Output of a DFT surrogate for real and hypothetical materials (not calculations)

ML-r²SCAN+rVV10 and r²SCAN run on SrTeS2 in Pm finished: hole Frohlich coupling = 1.27